Machine-learning estimates for known or invented materials:

According to ML-r2SCAN with HSE06 band edges, Cr on Al's site in MgAl4O7 (space group Pmn21) (remark: further charges may be stable) has an acceptor ionization energy (0/-1) of 5.37 eV.

According to ML-r2SCAN+rVV10 with HSE06 band edges, nitrogen replacing tellurium in tetragonal ZnAl2Te4 (space group No. 82) (remark: further charges may be stable) has an acceptor ionization energy (0/-1) of 0.22 eV.

At the ML-r2SCAN+rVV10 with HSE06 band edges level, lithium replacing mercury in cinnabar HgTe (remark: further charges may be stable) shows an acceptor ionization energy (0/-1) of 0.04 eV.

According to ML-r2SCAN+rVV10 with HSE06 band edges, antisite sulfur on the lithium sublattice in rhombohedral LiLuS2 (space group No. 166) (remark: further charges may be stable) has an acceptor ionization energy (0/-1) of 1.35 eV.

At the ML-DFT-HSE06 level, lithium replacing sodium in cubic Na3AsS4 (space group No. 217) (remark: further charges may be stable) shows an acceptor ionization energy (0/-1) of 2.60 eV.

According to ML-r2SCAN+rVV10 with HSE06 band edges, nitrogen replacing sulfur in monoclinic AsS2 (space group No. 4) (remark: further charges may be stable) has an acceptor ionization energy (0/-1) of 0.88 eV.

According to ML-r2SCAN with HSE06 band edges, antisite oxygen on the carbon sublattice in orthorhombic Ga4CO4 (space group No. 36) (remark: further charges may be stable) has an acceptor ionization energy (0/-1) of 3.60 eV.

At the ML-DFT-HSE06 level, nitrogen replacing oxygen in rhombohedral Ba2SrSO6 (space group No. 148) (remark: further charges may be stable) shows an acceptor ionization energy (0/-1) of 2.32 eV.